# A fitted model's guesses for real and hypothetical materials (not first-principles results)

With ML-r²SCAN+D3, we obtain for a-As55Ga12S33 (remark: a learned potential made the glass) a predicted gap without tail states of 1.5 eV. With ML-HSE06 hybrid DFT, we obtain for amorphous Si82Al18 oxynitride with 7% N (remark: a learned potential made the glass) a predicted gap with tail states of 5.4 eV. With ML-HSE06 hybrid DFT, we obtain for a-As23Te48Se29 (remark: a learned potential made the glass) a predicted gap without tail states of 1.5 eV. Calculations on amorphous Si88Ta12 oxynitride with 29% N with ML-HSE06 hybrid DFT (remark: a learned potential made the glass) yield a predicted gap with tail states of 3.5 eV. Calculations on amorphous 52.7La2O3-47.3SiO2 (mol%) with ML-HSE06 hybrid DFT (remark: a learned potential made the glass) yield a predicted gap with tail states of 5.3 eV. With ML-HSE06 hybrid DFT, we obtain for a-Te11Se89 (remark: a learned potential made the glass) a predicted gap without tail states of 1.9 eV. With ML-HSE06 hybrid DFT, we obtain for amorphous Si70Al30 oxynitride with 26% N (remark: a learned potential made the glass) a predicted gap with tail states of 4.8 eV. With ML-r2SCAN meta-GGA, we obtain for amorphous Ti64Si16Mg14Sc6 oxide (remark: a learned potential made the glass) a predicted gap with tail states of 2.9 eV. Calculations on a-Ge11Se79Te10 with ML-r²SCAN+D3 (remark: a learned potential made the glass) yield a predicted gap without tail states of 1.5 eV. With ML-HSE06 hybrid DFT, we obtain for a-Ge30Si22Se38S10 (remark: a learned potential made the glass) a predicted gap without tail states of 2.0 eV. Calculations on amorphous Si76La16Ta8 oxide with ML-r2SCAN meta-GGA (remark: a learned potential made the glass) yield a predicted gap with tail states of 4.3 eV. With ML-r²SCAN+D3, we obtain for a-Ge36Si18S46 (remark: a learned potential made the glass) a predicted gap without tail states of 1.7 eV. Calculations on a-Ge9As13Se44Te34 with ML-HSE06 hybrid DFT (remark: a learned potential made the glass) yield a predicted gap without tail states of 1.7 eV. With ML-HSE06 hybrid DFT, we obtain for amorphous Si71Ta24Y5 oxynitride with 17% N (remark: a learned potential made the glass) a predicted gap with tail states of 3.8 eV. With ML-r²SCAN+D3, we obtain for a-As53Ga7Se14S26 (remark: a learned potential made the glass) a predicted gap without tail states of 1.5 eV. Calculations on a-Si0.58Mg0.36Ti0.06O0.98N0.44 with ML-r2SCAN meta-GGA (remark: a learned potential made the glass) yield a predicted gap with tail states of 2.4 eV. With ML-r2SCAN meta-GGA, we obtain for amorphous As77Sc23 oxynitride with 40% N (remark: a learned potential made the glass) a predicted gap with tail states of 2.5 eV. Calculations on amorphous Mg52Si48 oxynitride with 11% N with ML-HSE06 hybrid DFT (remark: a learned potential made the glass) yield a predicted gap with tail states of 4.6 eV. Calculations on a-Ge17Sb5Te78 with ML-HSE06 hybrid DFT (remark: a learned potential made the glass) yield a predicted gap without tail states of 1.2 eV. Calculations on amorphous Si28Sb7Se50S15 with ML-HSE06 hybrid DFT (remark: a learned potential made the glass) yield a predicted gap without tail states of 2.8 eV. Calculations on amorphous 56.6MgO-20.5Al2O3-22.9SiO2 (mol%) with ML-r2SCAN meta-GGA (remark: a learned potential made the glass) yield a predicted gap with tail states of 3.9 eV. With ML-r2SCAN meta-GGA, we obtain for a-Ga0.54Mg0.3Ta0.16O0.787N0.482 (remark: a learned potential made the glass) a predicted gap with tail states of 2.6 eV. With ML-r2SCAN meta-GGA, we obtain for amorphous S48Ti39La13 oxynitride with 40% N (remark: a learned potential made the glass) a predicted gap with tail states of 1.8 eV. Calculations on a-S14As10Sb17Te48Se11 with ML-r²SCAN+D3 (remark: a learned potential made the glass) yield a predicted gap without tail states of 1.1 eV. Calculations on amorphous 39.5Y2O3-25.4Al2O3-24.6SiO2-10.5La2O3 (mol%) with ML-HSE06 hybrid DFT (remark: a learned potential made the glass) yield a predicted gap with tail states of 5.3 eV. Calculations on amorphous 83SiO2-7.6La2O3-6.4Y2O3-2.9Sc2O3 (mol%) with ML-HSE06 hybrid DFT (remark: a learned potential made the glass) yield a predicted gap with tail states of 5.8 eV. Calculations on amorphous Mg34S30Ta21Al15 oxide with ML-r2SCAN meta-GGA (remark: a learned potential made the glass) yield a predicted gap with tail states of 3.9 eV. Calculations on a-Ge0.59Al0.35Mg0.06O1.419N0.231 with ML-HSE06 hybrid DFT (remark: a learned potential made the glass) yield a predicted gap with tail states of 4.0 eV. With ML-HSE06 hybrid DFT, we obtain for a-As21Ge19Si7S53 (remark: a learned potential made the glass) a predicted gap without tail states of 2.6 eV. Calculations on a-Si56Te44 with ML-r²SCAN+D3 (remark: a learned potential made the glass) yield a predicted gap without tail states of 1.3 eV. Calculations on a-Ge22Sb23Te55 with ML-r²SCAN+D3 (remark: a learned potential made the glass) yield a predicted gap without tail states of 1.0 eV. With ML-r2SCAN meta-GGA, we obtain for amorphous Si44Y44Al12 oxide (remark: a learned potential made the glass) a predicted gap with tail states of 4.6 eV.